Zr6Ti2ZnIn3 (space group P4/mmm) by ML-r2SCAN => D(E_F) 0.73 per eV per atom
Ta3Ga2Br (space group No. 140) by ML-r2SCAN => D(E_F) 0.358 per eV per atom
ZrTi3Cu3GeRh (space group No. 47) by ML-r2SCAN => D(E_F) 0.646 per eV per atom
Sr2Y4In4Ag3Bi3 (space group P-4m2) by ML-r2SCAN+rVV10 => D(E_F) 0.236 per eV per atom
Mn3AlN (space group No. 63) by ML-r2SCAN => D(E_F) 0.435 per eV per atom
LuZn14B18As7Ir39 (space group No. 38) by ML-r2SCAN => D(E_F) 0.213 per eV per atom
Mg8AuSn2 (space group No. 12) by ML-r2SCAN => D(E_F) 0.298 per eV per atom
CeRuSi3 (space group No. 107) by ML-r2SCAN => D(E_F) 0.528 per eV per atom
Ti2Ag3In2 (space group No. 166) by ML-r2SCAN => D(E_F) 0.359 per eV per atom
La6Zn5Ga (space group No. 71) by ML-r2SCAN => D(E_F) 1.06 per eV per atom
Ba8InSn2 (space group No. 71) by ML-r2SCAN => D(E_F) 0.436 per eV per atom
NbCr2Ir (space group Ama2) by ML-r2SCAN => D(E_F) 0.692 per eV per atom
ScRuPtLa (space group No. 47) by ML-r2SCAN => D(E_F) 0.286 per eV per atom
Hf3GaN (space group Pm-3m) by ML-r2SCAN => D(E_F) 0.620 per eV per atom
LiMgRhGa (space group No. 216) by ML-r2SCAN => D(E_F) 0.372 per eV per atom
La3Zn4Al2 (space group No. 12) by ML-r2SCAN => D(E_F) 0.638 per eV per atom
Hf2NbInCu3Ni9 (space group Cmcm) by ML-r2SCAN => D(E_F) 0.421 per eV per atom
MoGaCu4 (space group No. 12) by ML-r2SCAN => D(E_F) 0.406 per eV per atom
InFe2NiRh2Au (space group No. 216) by ML-r2SCAN => D(E_F) 0.77 per eV per atom
MgNNb6 (space group No. 123) by ML-r2SCAN => D(E_F) 0.85 per eV per atom
La3PdN (space group No. 62) by ML-r2SCAN => D(E_F) 0.74 per eV per atom
La4Y2Al3Ga12Rh9 (space group No. 115) by ML-r2SCAN => D(E_F) 0.555 per eV per atom
Hf9Mo4S6N9 (space group No. 164) by ML-r2SCAN => D(E_F) 0.223 per eV per atom
BaYPd2Ga2 (space group No. 164) by ML-r2SCAN => D(E_F) 0.691 per eV per atom
Y6AlS5 (space group No. 12) by ML-r2SCAN+rVV10 => D(E_F) 0.335 per eV per atom
Y2Co2Si2C (space group No. 12) by ML-r2SCAN => D(E_F) 0.492 per eV per atom
SrCoGa (space group Imma) by ML-r2SCAN => D(E_F) 0.434 per eV per atom
Mg4Zr2ZnPt17 (space group No. 119) by ML-r2SCAN => D(E_F) 0.632 per eV per atom
Sr3AuZn12 (space group P4/mmm) by ML-r2SCAN => D(E_F) 0.477 per eV per atom
SrAu3Al2 (space group No. 63) by ML-r2SCAN => D(E_F) 0.385 per eV per atom
Y2Zn3Pb (space group Fmmm) by ML-r2SCAN => D(E_F) 0.514 per eV per atom
Y3Pd2Au (space group P21/m) by ML-r2SCAN => D(E_F) 0.641 per eV per atom